- PtPd₃Mg₆Sr₄ (I4̄, no. 82): ML-DFT-r2SCAN unscreened plasma frequency 3.27 eV
- SnMg₂PBr₃ (P4/nmm, no. 129): ML-r2SCAN+rVV10 unscreened plasma frequency 1.51 eV
- Sc3Ni2Rh (P4/mmm): ML-DFT-r2SCAN unscreened plasma frequency 5.43 eV
- Mn₂V (P6₃/mmc, no. 194): ML-DFT-r2SCAN unscreened plasma frequency 1.75 eV
- GaInNi₂Co₂Zr₂ (P4̄m2, no. 115): ML-DFT-r2SCAN unscreened plasma frequency 3.09 eV
- CaPdCd2 (Pnma): ML-DFT-r2SCAN unscreened plasma frequency 4.00 eV
- Co₈Ge (I4/mmm, no. 139): ML-DFT-r2SCAN unscreened plasma frequency 5.38 eV
- Cr₃Ni₇P₇W₇ (P3m1, no. 156): ML-r2SCAN, from the Fermi surface ⟨ħω_p⟩ 1.69 eV